# ML estimates for known or invented materials

Compound & Symmetry & Method & Remark & Result \\
\hline
amorphous Ge36S49Te15 & - & ML-r²SCAN & a learned potential made the glass & static dielectric constant 10.3 \\
Ar (100) [Fm-3m]/Te2SO7 (010) [Pmn2_1] heterostructure & - & ML-r2SCAN+rVV10 with HSE06 band edges & - & valence offset (film less substrate) -1.64 eV \\
Ru2P on c-BN(001) & - & ML-r2SCAN with HSE06 band edges & this method failed a lab check & electron barrier 3.47 eV \\
triclinic In3WN5 (indium tungsten nitride) & P-1, no. 2 & ML-HSE06 & - & energy of formation 0.00 eV per atom \\